Estimated by a model fitted to DFT

| Formula | System | Functional | Binding energy for Te$_\text{O}^{×}$ + Cr$_\text{i}^{••}$ -> (Te$_\text{O}$–Cr$_\text{i}$)$^{••}$ (positive means attraction) [eV] |
|---|---|---|---|
| cuprite Cu$_2$O | tellurium–chromium complex (Te$_\text{O}$–Cr$_\text{i}$) | ML-HSE06 | 0.32 |